Rough figures, taken from calculations and perturbed at random

| compound | space group | case | theory | result |
|---|---|---|---|---|
| α-Al2O3 | - | complex of Zr substituting for Al and Zr in place of one Al atom | approximate HSE06 | ε(+2/+1) measured down from the conduction band edge 3.16 eV |
| monoclinic HfO2 | P21/c | complex of a Si_Hf substitution and a Ta_Hf substitution | approximate HSE06 | pair binding energy at total charge -1 -0.22 eV |